Formula, Symmetry, Theory, Effective mass of holes [m₀]
Be35ReO36, Cm, ML-r2SCAN meta-GGA, 19.4
trigonal CdHoLiP2, P3m1, ML-r2SCAN+rVV10, 0.37